{"formula": "Sr5CaGa2P6O24", "sg": "C2/m", "case": "neutral O vacancy, O-rich", "xc": "ML-hybrid DFT (HSE06)", "E_form [eV]": 4.38}
{"formula": "monoclinic Ba₂Y₂Zn₇O₁₂", "sg": "C2/m", "case": "neutral O-site vacancy (V_{O}), O-rich", "xc": "ML-r2SCAN+U", "E_form [eV]": 4.33}